# Machine-learning estimates for materials that may not exist

At the ML-DFT (r2SCAN) level, tetragonal In2Cr6AlZr6 (P4/mmm, no. 123) shows a mean linear thermal expansion at 300 K of 10.3 ppm/K.

At the ML-r2SCAN+rVV10 with HSE06 band edges level, a Zr5Al3C(10-10) contact on LaAsTe(101) (remark: this method failed a lab check) shows an electron barrier of 0.00 eV.

According to ML-DFT (r2SCAN), hexagonal RhY2Si3 (P6/mmm, no. 191) has a shear modulus of 72 GPa.

At the ML-HSE06 + SOC level, the In0.125Al0.875As0.5P0.5/In0.625Al0.375P heterojunction, (001) orientation, at the in-plane lattice constant of AlSb (remark: this method failed a lab check) shows a hole barrier from the first layer into the second of 0.08 eV.

At the ML-DFT (r2SCAN) level, trigonal CdTcNa2 (P3m1, no. 156) shows a formation energy of 0.17 eV per atom.

According to ML-r2SCAN with HSE06 band edges, Zn on the Nb site in orthorhombic NbSbO4 (Pna2_1, no. 33) (in the growth that favours it most) (remark: further charges may be stable) has a formation energy with Fermi level in mid gap of 0.99 eV.

At the ML-DFT (r2SCAN) level, phosphorus dissolved at low concentration in fcc tin shows a heat of solution from its element of 0.70 eV.

At the ML-HSE06 + SOC level, the In0.25Al0.3125Ga0.4375As/In0.5Ga0.5As0.3125P0.6875 heterojunction, (110) orientation, at the in-plane lattice constant of In0.75Ga0.25P (remark: this method failed a lab check) shows an electron barrier from the first layer into the second of -0.12 eV.

According to ML-r2SCAN+rVV10, monoclinic HfAl4S8 (P2/m, no. 10) has a hole mass of 1.11 m_e.

At the ML-HSEsol level, cubic Mn26NaSe26I (F-43m, no. 216) shows a predicted band gap of 2.04 eV.

At the ML-hybrid DFT (HSE06) level, tetragonal Cu3Al3Mn12PoTe29 (I4/mcm, no. 140) shows a predicted band gap of 0.00 eV.

At the ML-r2SCAN, quasi-harmonic to first order level, GaTm2V3O12 (C2) shows a mean linear thermal expansion at 300 K by r2SCAN of 5.7 10⁻⁶/K.

According to ML-r2SCAN with HSE06 band edges, the VNi3/AlGaN2(0001) interface (remark: this method failed a lab check) has an electron barrier of 1.64 eV.

At the ML-r2SCAN with HSE06's shift level, glassy HfO2-La2O3-TiO2 (molar ratio 70.8:12.4:16.9) (remark: a learned potential made the glass; this method failed a lab check) shows a predicted Tauc gap of 4.50 eV.

According to ML-r2SCAN, from the Fermi surface, hexagonal InY2C (P6_3/mmc, no. 194) has a mean plasma frequency of 3.48 eV.

According to ML-r2SCAN with HSE06 band edges, the Hf2Au/Si(111) interface, with Er segregation (remark: this method failed a lab check; 4f levels left out) has an electron barrier of 0.27 eV.